Machine-learning estimates, not calculations

Calculations on P4/nmm HfSiS(001) on R-3m PtCoO2(0001) with estimated r2SCAN+rVV10 yield a work of separation W_sep of 3.27 J/m².
Calculations on C2/m AlNbO4(001) grown on I4/mmm Sr2TiO4(001) with estimated r2SCAN+rVV10 yield a work of separation W_sep of 0.99 J/m².
With estimated r2SCAN+rVV10, we obtain for Cmcm CrB(010) grown on Fd-3m MgSc2S4(100) (remark: this method failed a lab check: work of separation) a work of separation W_sep of 1.43 J/m².
With estimated r2SCAN+rVV10, we obtain for P6_3/mmc Os(10-11) grown on R-3c Ga2O3(01-12) (remark: this method failed a lab check: work of separation) a work of separation W_sep of 2.17 J/m².